At the ML-DFT (r2SCAN) level, the IrGa/Ge(110) interface shows a specific interface energy γ_i of 0.57 J/m^2.

At the ML-DFT (r2SCAN) level, the ScNi₂Ga/InGaP₂(001) interface shows a specific interface energy γ_i of -0.24 J/m^2.

At the ML-DFT (r2SCAN) level, the ZrB₂/Si(111) interface shows a specific interface energy γ_i of 1.71 J/m^2.

At the ML-DFT (r2SCAN) level, the Ni₂Ga₃/InGaAs₂(001) interface shows a specific interface energy γ_i of 1.08 J/m^2.

According to ML-DFT (r2SCAN), the Nb₃Te/In₂AsP(001) interface has a specific interface energy γ_i of 0.04 J/m^2.

According to ML-DFT (r2SCAN), the WIr₃/ZnO(0001̄) interface has a specific interface energy γ_i of 2.36 J/m^2.

At the ML-DFT (r2SCAN) level, the ScH₂/AlN(0001) interface shows a specific interface energy γ_i of 1.64 J/m^2.

At the ML-DFT (r2SCAN) level, the Ti₃Pd₅/O-terminated diamond(100) interface shows a specific interface energy γ_i of -4.25 J/m^2.

At the ML-DFT (r2SCAN) level, the VP/AlGaSb₂(001) interface shows a specific interface energy γ_i of 1.42 J/m^2.

According to ML-DFT (r2SCAN), the TiGe₂/AlGaN₂(0001̄) interface has a specific interface energy γ_i of 1.12 J/m^2.

At the ML-DFT (r2SCAN) level, Ni3B on AlSb(001) shows a specific interface energy γ_i of 0.70 J/m^2.

At the ML-DFT (r2SCAN) level, the Re/Si(110) interface, with segregated B shows a specific interface energy γ_i of 0.88 J/m^2.

At the ML-DFT (r2SCAN) level, ScNi2Ga on ZnTe(110) shows a specific interface energy γ_i of 0.05 J/m^2.

At the ML-DFT (r2SCAN) level, the PtSn/Ge(100) interface shows a specific interface energy γ_i of 0.69 J/m^2.

According to ML-DFT (r2SCAN), the HfGa₂/AlN(101̄0) interface has a specific interface energy γ_i of 2.03 J/m^2.

According to ML-DFT (r2SCAN), the FeCo₂Ga/CdSe(0001) interface has a specific interface energy γ_i of 1.57 J/m^2.

According to ML-DFT (r2SCAN), the Mo₂C/ZnTe(001) interface has a specific interface energy γ_i of 1.77 J/m^2.

At the ML-DFT (r2SCAN) level, YPt3 on AlGaAs2(001) shows a specific interface energy γ_i of 0.22 J/m^2.

At the ML-DFT (r2SCAN) level, the MgY/Si(100) interface, with segregated Ca shows a specific interface energy γ_i of -0.66 J/m^2.

According to ML-DFT (r2SCAN), the V₃Ge/Si(111) interface has a specific interface energy γ_i of 0.45 J/m^2.

At the ML-DFT (r2SCAN) level, the TaB₂/AlN(0001̄) interface shows a specific interface energy γ_i of 1.58 J/m^2.

At the ML-DFT (r2SCAN) level, the Y₅Ge₃/c-BN(001) interface shows a specific interface energy γ_i of 2.81 J/m^2.

According to ML-DFT (r2SCAN), YC2 on GaN(10-10) has a specific interface energy γ_i of 0.70 J/m^2.

At the ML-DFT (r2SCAN) level, the NbAl₃/GaSb(100) interface shows a specific interface energy γ_i of 1.36 J/m^2.

At the ML-DFT (r2SCAN) level, the TiCr₂/InGaAs₂(001) interface shows a specific interface energy γ_i of 0.27 J/m^2.

At the ML-DFT (r2SCAN) level, the PdSn₄/GaAs(110) interface shows a specific interface energy γ_i of 0.66 J/m^2.

At the ML-DFT (r2SCAN) level, the MgEr/diamond(100) interface shows a specific interface energy γ_i of 2.35 J/m^2.

According to ML-DFT (r2SCAN), the PtBi/AlGaAs₂(110) interface has a specific interface energy γ_i of 0.57 J/m^2.

According to ML-DFT (r2SCAN), ScNi2 on GaN(10-10) has a specific interface energy γ_i of 0.50 J/m^2.

According to ML-DFT (r2SCAN), the Y₅Sn₃/c-BN(001) interface has a specific interface energy γ_i of 2.80 J/m^2.

According to ML-DFT (r2SCAN), the ScH₂/ZnS(110) interface has a specific interface energy γ_i of -0.48 J/m^2.

According to ML-DFT (r2SCAN), the PdSn₄/AlN(101̄0) interface has a specific interface energy γ_i of 1.88 J/m^2.